Within ML-HSE06+D3, monoclinic In2K3SbTe3 (C2, monoclinic) is found to have a predicted electronic band gap of 1.72 eV.
Within ML-G0W0 with spin-orbit coupling, rhombohedral UScN3 (R3c, rhombohedral) is found to have a predicted electronic band gap of 2.09 eV.
monoclinic Pb2OBr2 (C2/m, monoclinic) was studied in ML-HSE06+D3, where its predicted electronic band gap equals 3.09 eV.
Ti2SiN4 (Pbam) was studied in ML-DFT-HSE06, where its predicted electronic band gap equals 0.24 eV.